Estimates for ideal, clean interfaces

According to ML-r2SCAN+rVV10, hexagonal CdSe(11-20) deposited on monoclinic PrNbO4(22-1) has an ideal work of separation of 0.77 J/m². According to ML-r2SCAN+rVV10, hexagonal HfB2(0001) deposited on orthorhombic RuGa2(010) (remark: this method failed a lab check: work of separation) has an ideal work of separation of 4.29 J/m². According to ML-r2SCAN+rVV10, P-6m2 MoP(10-10) on Pa-3 CuS2(110) has an ideal work of separation of 0.97 J/m². At the ML-r2SCAN+rVV10 level, hexagonal Si3N4(10-10) deposited on half-Heusler YPtSb(110) shows an ideal work of separation of 2 J/m².